{"formula": "a-Al0.29Si0.27Te0.44", "xc": "ML-r²SCAN+rVV10", "remark": "a learned potential made the glass", "Young's modulus [GPa]": 39.2}
{"formula": "a-Ge0.45Si0.22Se0.33", "xc": "ML-r²SCAN+rVV10", "remark": "a learned potential made the glass", "Young's modulus [GPa]": 54}